Learned estimates of DFT results (not calculations)

At the ML-r2SCAN meta-GGA level, orthorhombic CdAsP [Pna2₁] (at 300 K) shows an isotopically pure lattice thermal conductivity of 6.3 W/(m K). According to an ML model of the study of a defect (r2SCAN, against HSE06's band edges, with one trapped carrier's self-interaction removed), a Hᵢ center in orthorhombic perovskite barium metatitanate (remark: further charges may be stable) has a defect's formation energy in mid-gap, under the growth that favours it of 0.49 eV. At the ML-r2SCAN+rVV10 level, amorphous Zr54Hf32Ti14 oxide (remark: a learned potential made the glass) shows a formation energy of -3.64 eV/atom. At the ML-r2SCAN meta-GGA level, the (100) surface of CaBi2O(PO4)2 [Pnma] shows a surface energy of 0.65 J/m2. At the ML-r2SCAN+rVV10 level, monoclinic CuAgInTe₃ [P2₁/m] shows a plasma frequency of 2.78 eV. According to ML-r2SCAN+rVV10, AgMg(110) on O-ended PtCoO2(01−11) (delafossite structure) (remark: this method failed a lab check) has a work of separation of 2.45 J/m². According to ML-r2SCAN meta-GGA, lutetium aluminum garnet (Lu₃Al₅O₁₂) has a hole mass of 4.5 m_e. At the ML-r2SCAN meta-GGA level, the magnesium–gold anti-site defect pair in monoclinic Mg₂Co₅SbIrAu₈ [C2/m] (charge: 0) shows an energy to exchange two nearby atoms of 0.27 eV. According to ML-r2SCAN+rVV10 with HSE06 band edges, Cu(001) on B2O3(01−11) (trigonal boria structure) has an electron barrier of 2.99 eV. According to ML-r2SCAN+rVV10, amorphous Si44Zr33B14Ca9 oxynitride with 26% N (remark: a learned potential made the glass) has a Young's modulus of 102 GPa. According to ML-DFT (PBEsol), orthorhombic Ni₂₈CrSr₇Sb₈As₁₄ [Cmmm] has an energy of formation of -0.49 eV/atom. At the ML-r2SCAN+U level, trigonal MnHgAs₄O₁₂ [P3̄1m] shows an estimated band gap of 1.30 eV.